Machine-learning estimates, not calculations

Ga2O3(0001) (R-3c) on Na2Te(111) (Fm-3m) was studied in ML-r²SCAN+rVV10, where its work of separation equals 1.45 J/m². Within ML-r²SCAN+rVV10, Pm-3m NdZn(111) on P42/mnm CoGa3(001) is found to have a work of separation of 2.75 J/m². Within ML-r²SCAN+rVV10, Pnma SrCaSi(001) on Pbcn BiVO4(010) is found to have a work of separation of 1.39 J/m². Within ML-r²SCAN+rVV10, CoSi(111) (P2_13) on CoPt(101) (P4/mmm) is found to have a work of separation of 3.44 J/m². Pm-3m TaIr3(100) on I4/mcm Ni2B(101) was studied in ML-r²SCAN+rVV10, where its work of separation equals 5.48 J/m². Ti5Al2C3(0001) (R-3m) on HfO2(101) (P4_2/nmc) was studied in ML-r²SCAN+rVV10 (remark: this method failed a lab check: work of separation), where its work of separation equals 2.47 J/m². Within ML-r²SCAN+rVV10, Au(100) (Fm-3m) on BN(110) (F-43m) (remark: this method failed a lab check: work of separation) is found to have a work of separation of 0.7 J/m². HfO2(10-1) (P2_1/c) on RbHoS2(0001) (R-3m) was studied in ML-r²SCAN+rVV10, where its work of separation equals 0.29 J/m². Within ML-r²SCAN+rVV10, Hf3Te2(001) (I4/mmm) on Ag3Sn(100) (Pmmn) is found to have a work of separation of 0.57 J/m². Within ML-r²SCAN+rVV10, Mo(100) (Im-3m) on Pd13Te3(100) (Fd-3m) is found to have a work of separation of 4.99 J/m². Within ML-r²SCAN+rVV10, Gd2BiO2(001) (I4/mmm) on HfGe2(010) (Cmcm) is found to have a work of separation of 2.74 J/m². Within ML-r²SCAN+rVV10, HoHg(100) (Pm-3m) on Li2Te(110) (Fm-3m) (remark: this method failed a lab check: work of separation) is found to have a work of separation of 1.02 J/m².